Please note that all values here are machine-learned estimates of the indicated method's results, not actual calculations or measurements. Some random noise has been added.

The ML-HSE06 number for the interstitial trapping energy (energy before capture minus energy after, neutral charge states throughout) of the complex formed when an interstitial hydrogen atom joins a vacancy decorated with four Te on adjacent substitutional sites in diamond-cubic Ge (Fd-3m) is about 1.0 eV.
The table lists the ML-HSE06 binding energy of the complex (neutral pair from neutral constituents, positive = bound) for a pair made of Fe in an interstitial position and Cl in an interstitial position in diamond cubic Si (Fd3̄m, no. 227) as 0.6 eV.
For an interface holding 11.3 hydrogen atoms per square nanometre between Mo (110) and C-terminated W$_{2}$C (110) (ζ-Fe2N type) (remark: this method has passed no lab check, and failed one on pairs that react), the ML-r2SCAN+rVV10 relaxed work of separation (impurity left on the energetically preferred surface) is 2.8 J/m².
For a system consisting of Au on Si's site next to Sb on Si's site in diamond cubic Si (Fd-3m), the ML-HSE06 binding energy of the complex for neutral defects (energy released on pairing) is 1.2 eV.
The entry for an extra silver atom between lattice sites added to the vacancy-centred In2V cluster in diamond cubic Si (Fd-3m) records the ML-HSE06 trapping energy (energy released when the neutral cluster binds one more neutral interstitial) as 2.8 eV.
The interfacial work of separation for the RuAl (110)/MoC (10$\bar{1}$0) (tungsten carbide type) stack with oxygen at an areal density of 5.4 nm^-2 between the layers (remark: this method has passed no lab check, and failed one on pairs that react), according to ML-r2SCAN+rVV10, is 2.04 J/m².
Note on Pt (111) bonded to VN (001) (rock salt type) with 11.9 atoms of nitrogen per square nanometre in between (remark: this method has passed no lab check, and failed one on pairs that react): impurity-modified work of separation with ML-r2SCAN+rVV10 is 0.8 J/m².
Turning to a complex of Ti-site Na and O-site Te (Na_Ti–Te_O) in rutile (TiO2), the ML-HSE06 binding energy Eb (neutral defects, positive = bound) amounts to 3.5 eV.
Going by ML-r2SCAN, the interfacial dopant segregation energy for substitutional indium at the boundary between Si (110) and a film of VGe$_{2}$ (remark: an idealized interface) should be -1.1 eV.
Q: What is the ML-r2SCAN segregation energy per dopant atom for an interface between Sr and Ge (111) containing an interstitial sodium atom (remark: an idealized interface)? A: -0.8 eV.
